Estimates from a network trained on simulations for possibly hypothetical materials (not calculations):

[ML-r2SCAN+U+rVV10] RuCrZrO7 (space group P-3, #147): modulus of elasticity in shear = 33.3 GPa
[ML-HSE06 + spin-orbit coupling] In0.6875Al0.3125As0.1875P0.8125/In0.25Al0.75As on InP(001) (remark: this method failed a lab check): Ec(In0.25Al0.75As) - Ec(In0.6875Al0.3125As0.1875P0.8125) = 0.20 eV
[ML-DFT-r2SCAN] film of BeZr on amorphous Al2O3, with 7 O/nm² at the interface (remark: a learned potential made the glass; this method failed a lab check): effective workfunction Φ_eff = 3.60 eV
[ML-DFT-HSE06] CsHgTe (space group Immm, #71): predicted bandgap energy = 0.90 eV
[ML-DFT-r2SCAN] Rb2BaNb2O7 (space group Fmm2), (100) surface: valence band maximum below the vacuum level = 3.48 eV
[an ML model of the study of adsorption in HSE06 (starting from r2SCAN's structures)] Pd8NiGa2 (100) surface (space group Immm, #71): hybrid-DFT (HSE06) adsorption energy for *F = 0.05 eV
[ML-r2SCAN+rVV10] AlIn2Rh4 (space group Pmm2, #25): modulus of elasticity in shear = 71 GPa
[ML-HSE06 + spin-orbit coupling] Sn/SiGe (Ge fraction 0.65625), (001) orientation, at the in-plane lattice constant of GaAs (remark: this method failed a lab check): Ec(Si0.34375Ge0.65625) - Ec(Sn) = -0.05 eV
[an ML model of a dielectric-dependent hybrid + spin-orbit coupling] PbHfO3/PbTiO3, (001) orientation, at the in-plane lattice constant of PbZr0.75Sn0.25O3 (remark: this method failed a lab check): Ev(PbHfO3) - Ev(PbTiO3) = -0.20 eV
[ML-DFT-r2SCAN] Cu3Ir4O12 (space group Im-3), neutral O vacancy, O-rich: defect formation enthalpy ΔHf = 3.24 eV
[ML-DFT-HSE06] platinum(IV) sulfate (space group P2_1/c, #14): ε(0) = 5.37
[ML-r2SCAN with HSE06 band edges] Be4B on AlN(0001) (remark: this method failed a lab check): n-type barrier height = 2.57 eV